Neural-network predictions for materials that may not exist

ML-DFT (r2SCAN) run on amorphous Si59B29Ba12 oxynitride with 36% N (remark: a learned potential made the glass) finished: static dielectric constant = 6.59
ML-DFT (r2SCAN) run on Ta0.49Al0.36La0.08Si0.07O2.025 glass (remark: a learned potential made the glass) finished: static dielectric constant = 13.3
ML-DFT (r2SCAN) run on As49S28Te23 glass (remark: a learned potential made the glass) finished: static dielectric constant = 15.1
ML-DFT (r2SCAN) run on Zr0.72Sr0.28O1.72 glass (remark: a learned potential made the glass) finished: static dielectric constant = 19.7
ML-DFT (r2SCAN) run on Si0.77Y0.16Zr0.07OxNy glass (N/(N+O) = 0.59) (remark: a learned potential made the glass) finished: static dielectric constant = 10.4
ML-DFT (r2SCAN) run on amorphous In64Ga27Zn9 oxide (remark: a learned potential made the glass) finished: static dielectric constant = 14.9
ML-DFT (r2SCAN) run on Te0.3Zr0.29Si0.21Pb0.2O1.8 glass (remark: a learned potential made the glass) finished: static dielectric constant = 15.5
ML-DFT (r2SCAN) run on B0.58Ta0.42O1.92 glass (remark: a learned potential made the glass) finished: static dielectric constant = 9.6
ML-DFT (r2SCAN) run on amorphous Rh85In10Si5 oxide (remark: a learned potential made the glass) finished: static dielectric constant = 14.9
ML-DFT (r2SCAN) run on Ge22Sb13Se65 glass (remark: a learned potential made the glass) finished: static dielectric constant = 11.5
ML-DFT (r2SCAN) run on Sr0.5Lu0.4Si0.1O1.3 glass (remark: a learned potential made the glass) finished: static dielectric constant = 13.2
ML-DFT (r2SCAN) run on amorphous Sn66In24Ga10 oxide (remark: a learned potential made the glass) finished: static dielectric constant = 14.8
ML-DFT (r2SCAN) run on Si0.79Ba0.21O1.79 glass (remark: a learned potential made the glass) finished: static dielectric constant = 6.52
ML-DFT (r2SCAN) run on amorphous Si59N41 at 2.525 g/cm³ (remark: a learned potential made the glass) finished: static dielectric constant = 11.4
ML-DFT (r2SCAN) run on amorphous Al61Hf27Si12 oxide (remark: a learned potential made the glass) finished: static dielectric constant = 10.5
ML-DFT (r2SCAN) run on In0.7Sn0.18Ga0.12O1.59 glass (remark: a learned potential made the glass) finished: static dielectric constant = 15.5
ML-DFT (r2SCAN) run on Hf0.68B0.32O1.84 glass (remark: a learned potential made the glass) finished: static dielectric constant = 14.1
ML-DFT (r2SCAN) run on Se63Si27Sn10 glass (remark: a learned potential made the glass) finished: static dielectric constant = 9.2
ML-DFT (r2SCAN) run on B0.54Si0.38Hf0.08O1.73 glass (remark: a learned potential made the glass) finished: static dielectric constant = 4.26
ML-DFT (r2SCAN) run on Y0.38Si0.34Mg0.18Sn0.1OxNy glass (N/(N+O) = 0.18) (remark: a learned potential made the glass) finished: static dielectric constant = 13.2
ML-DFT (r2SCAN) run on amorphous Nb92Hf8 oxide (remark: a learned potential made the glass) finished: static dielectric constant = 23.4
ML-DFT (r2SCAN) run on amorphous Si77C15H8 at 2.501 g/cm³ (remark: a learned potential made the glass) finished: static dielectric constant = 17.5
ML-DFT (r2SCAN) run on amorphous Sb36Ge14S41Se9 (remark: a learned potential made the glass) finished: static dielectric constant = 18.3
ML-DFT (r2SCAN) run on amorphous Al44Nb32Zr13La11 oxide (remark: a learned potential made the glass) finished: static dielectric constant = 16.9